{"compound": "Cu6 Pd4 Ta8 Zr3", "space_group": "Fmmm, orthorhombic", "method": "ML-r²SCAN", "abs(P(EF)) [%]": 2.1}
{"compound": "Mn1 Ni12 Sn3", "space_group": "P4/mmm, tetragonal", "method": "ML-r²SCAN", "abs(P(EF)) [%]": 41.1}
{"compound": "Fe6 O7 Y3 Zr1", "space_group": "P3m1, trigonal", "method": "ML-r²SCAN", "abs(P(EF)) [%]": 3.3}
{"compound": "Ni4Pd3Pt", "space_group": "P4/mmm", "method": "ML-r²SCAN", "abs(P(EF)) [%]": 76.1}
{"compound": "B4 Hf1 Re1", "space_group": "Pmma, orthorhombic", "method": "ML-r²SCAN", "abs(P(EF)) [%]": 1.9}
{"compound": "Au1 La2 Mn2", "space_group": "I422, tetragonal", "method": "ML-r²SCAN", "abs(P(EF)) [%]": 0.7}
{"compound": "Co3 Zn1 Zr2", "space_group": "Cmmm, orthorhombic", "method": "ML-r²SCAN", "abs(P(EF)) [%]": 0.2}
{"compound": "Na2La3Cr2Mo2O10", "space_group": "I4/mmm", "method": "ML-r²SCAN", "abs(P(EF)) [%]": 1.3}
{"compound": "Au1 C16 Hf24 Mn7", "space_group": "R3m, rhombohedral", "method": "ML-r²SCAN", "abs(P(EF)) [%]": 1.5}
{"compound": "Mo2 O12 P3", "space_group": "Pbcn, orthorhombic", "method": "ML-r²SCAN", "abs(P(EF)) [%]": 98.6}
{"compound": "Fe1 Mn3 Si1", "space_group": "P2_1/m, monoclinic", "method": "ML-r²SCAN", "abs(P(EF)) [%]": 0.6}
{"compound": "B1 Mn1 Sn1 Y2", "space_group": "Cm, monoclinic", "method": "ML-r2SCAN+rVV10", "abs(P(EF)) [%]": 1.0}